Surrogate-model predictions

formula & method & remark & ideal work of separation (W$_{sep}$) [J/m²] \\
\hline
P42/mnm RuO2(101) on I4/mmm Bi2O2Se(112) & surrogate r²SCAN+rVV10 & this method failed a lab check: work of separation & 0.66 \\
tetragonal NbAs(001) grown on half-Heusler YPtSb(110) & surrogate r²SCAN+rVV10 & this method failed a lab check: work of separation & 3.03 \\
cubic Laves phase LuIr$_{2}$(111) grown on monoclinic Al$_{2}$Ge$_{2}$O$_{7}$(110) & surrogate r²SCAN+rVV10 & this method failed a lab check: work of separation & 3.04 \\
cubic SrTl(110) grown on hexagonal YCuO$_{2}$(11$\bar{2}$0) & surrogate r²SCAN+rVV10 & this method failed a lab check: work of separation & 0.98 \\
defect chalcopyrite ZnIn$_{2}$Se$_{4}$(100) grown on orthorhombic CaNb$_{2}$O$_{4}$(100) & surrogate r²SCAN+rVV10 & - & 1.26 \\
I-4 BAsO4(100) on Pm-3m LaAlO3(110) & surrogate r²SCAN+rVV10 & - & 0.9 \\
body-centered cubic Li(110) grown on orthorhombic SrBi$_{2}$Ta$_{2}$O$_{9}$(100) & surrogate r²SCAN+rVV10 & this method failed a lab check: work of separation & 2.54 \\
R-3m TlErS2(0001) on F-43m AlAs(111)A & surrogate r²SCAN+rVV10 & - & 0.45 \\